Output of a DFT surrogate for materials that may not exist (not simulated directly):

With ML-r²SCAN, we obtain for a neutral sulfur-site vacancy (V$_\text{S}$) in NaSrPS$_4$ [No. 11] (S-rich conditions) a formation enthalpy of 1.52 eV.
Calculations on Tl$_6$BiBO$_6$ [No. 160] with ML-HSE06 yield an estimated E$_{gap}$ of 1.99 eV.